Estimates for ideal, clean interfaces

- film of LaGa2 (10-11) on titanium digermanide (111): estimated r2SCAN+rVV10 ideal work of separation 1.85 J m-2
- F-43m ScAuSn(100) on R-3m Ba2PCl(10-14): estimated r2SCAN+rVV10 ideal work of separation 1.25 J m-2
- zirconium nitride (001)–platinum (111) interface: estimated r2SCAN+rVV10 (remark: this method has passed no lab check, and failed one on pairs that react) ideal work of separation 4.01 J m-2
- Fm-3m LaTe(100) on Pm-3m ScRh3(111): estimated r2SCAN+rVV10 ideal work of separation 2.52 J m-2
- film of β-Co (111) on tetragonal molybdenum dioxide (101): estimated r2SCAN+rVV10 ideal work of separation 2.25 J m-2
- Fm-3m CaS(100) on P42/mnm MgSb2O6(001): estimated r2SCAN+rVV10 ideal work of separation 1.18 J m-2
- film of Ti3AlN (100) on thorium (111): estimated r2SCAN+rVV10 ideal work of separation 2.48 J m-2
- Pbcn CaNb2O6(100) on F-43m AlP(110): estimated r2SCAN+rVV10 ideal work of separation 0.47 J m-2
- P6/mmm YCo5(11-21) on P63/mmc Ti3AlC2(0001): estimated r2SCAN+rVV10 ideal work of separation 4.38 J m-2
- film of molybdenum (110) on KLaO2 (10-14): estimated r2SCAN+rVV10 (remark: this method failed a lab check: work of separation) ideal work of separation 0.96 J m-2
- film of bismuth diselenide (100) on cesium chloride (100): estimated r2SCAN+rVV10 ideal work of separation 0.3 J m-2
- film of Ir3Ge7 (100) on uranium trioxide (100): estimated r2SCAN+rVV10 (remark: this method failed a lab check: work of separation) ideal work of separation 1.27 J m-2
- Pnnm NiSb2(010) on P4/mbm RbAlF4(001): estimated r2SCAN+rVV10 (remark: this method failed a lab check: work of separation) ideal work of separation 0.15 J m-2
- P63/mmc Ti(10-10) on Pnma PdGe(101): estimated r2SCAN+rVV10 ideal work of separation 3.8 J m-2
- Al-terminated Nb2AlC (0001)–platinum (111) interface: estimated r2SCAN+rVV10 (remark: this method has passed no lab check, and failed one on pairs that react) ideal work of separation 5.16 J m-2
- film of Zr5Si3 (10-10) on tantalum carbide (100): estimated r2SCAN+rVV10 ideal work of separation 3.18 J m-2